Machine-learning estimates, not calculations

Pm$\bar{3}$n Nb$_{3}$Au(100) on Pnma CaTiO$_{3}$(100) by surrogate r2SCAN+rVV10 (remark: this method failed a lab check: work of separation) -> work of separation 2.27 J/m2
C2/m BiSe$_{2}$(100) on I4$_{1}$/amd TiO$_{2}$(101) by surrogate r2SCAN+rVV10 -> work of separation 0.35 J/m2
Pm$\bar{3}$m PrCd(100) on I$\bar{4}$2m Cu$_{2}$ZnGeSe$_{4}$(101) by surrogate r2SCAN+rVV10 (remark: this method failed a lab check: work of separation) -> work of separation 3.06 J/m2
Fm$\bar{3}$m HoTe(100) on I4/mcm V$_{5}$Si$_{3}$(100) by surrogate r2SCAN+rVV10 -> work of separation 2.2 J/m2
Fm$\bar{3}$m SrSe(100) on F$\bar{4}$3m ScNiSb(110) by surrogate r2SCAN+rVV10 -> work of separation 0.73 J/m2
P6/mmm NbB$_{2}$(0001) on Pm$\bar{3}$m SrHg(111) by surrogate r2SCAN+rVV10 -> work of separation 2.42 J/m2
P4/nmm ZrSiSe(001) on Pnna GeAsSe(001) by surrogate r2SCAN+rVV10 (remark: this method failed a lab check: work of separation) -> work of separation 0.31 J/m2
Fm$\bar{3}$m Ag(100) on Pnma TlF$_{3}$(010) by surrogate r2SCAN+rVV10 (remark: this method failed a lab check: work of separation) -> work of separation 1.6 J/m2